Neural-network predictions for known or invented materials:

KHgAsBr6 [P312]; ML-r2SCAN+rVV10; electron effective mass: 0.8 mₑ